{"compound": "monoclinic barium hafnium niobium oxide (Ba2Hf3Nb4O18)", "space_group": "P21/c", "method": "ML-r²SCAN", "shear modulus of elasticity [GPa]": 52}
{"compound": "Mg4Nb2O9", "space_group": "P-3c1", "method": "ML-r²SCAN", "shear modulus of elasticity [GPa]": 82}
{"compound": "GaTi(H2S)ICl5·H2O", "space_group": "P1", "method": "ML-r²SCAN", "shear modulus of elasticity [GPa]": 4.21}
{"compound": "monoclinic barium copper nickel fluoride (BaCuNiF7)", "space_group": "C2", "method": "ML-r2SCAN+U+rVV10", "shear modulus of elasticity [GPa]": 33.7}